Crystal	Method	Remark	n-SBH [eV]
Pd3P/3C-SiC(100) metal-semiconductor junction	ML-r2SCAN with HSE06 band edges	this method failed a lab check	0.62
Ti5Sn3/diamond(100) metal-semiconductor junction	ML-r2SCAN with HSE06 band edges	this method failed a lab check	3.78
NbPt2/Si(110) metal-semiconductor junction	ML-r2SCAN with HSE06 band edges	this method failed a lab check	0.66
CuSe2/Si(110) metal-semiconductor junction	ML-r2SCAN with HSE06 band edges	this method failed a lab check	0.35
VRh3/BAs(001) metal-semiconductor junction	ML-r2SCAN with HSE06 band edges	this method failed a lab check	1.38
Ca5Ge3 on Ge(001)	ML-r2SCAN with HSE06 band edges	this method failed a lab check	0.49
Ta2AlC/diamond(110) metal-semiconductor junction	ML-r2SCAN with HSE06 band edges	this method failed a lab check	4.43
LaNi3/SiGe(100) metal-semiconductor junction	ML-r2SCAN with HSE06 band edges	this method failed a lab check	0.45
HfMo2/GaN(0001) metal-semiconductor junction	ML-r2SCAN with HSE06 band edges	this method failed a lab check	0.84
Zr2Ga/InP(110) metal-semiconductor junction	ML-r2SCAN with HSE06 band edges	this method failed a lab check	0.28
WIr/CdTe(001) metal-semiconductor junction	ML-r2SCAN with HSE06 band edges	this method failed a lab check	0.59
Mo3Os/ZnO(000-1) metal-semiconductor junction	ML-r2SCAN with HSE06 band edges	this method failed a lab check	0.15